Surrogate-model predictions

We ran estimated r2SCAN+rVV10 on the orthorhombic IrGe(011)/trigonal MgBe$_2$N$_2$(10-11) interface (remark: this method failed a lab check: work of separation) and found that its work of separation is 1.06 J/m².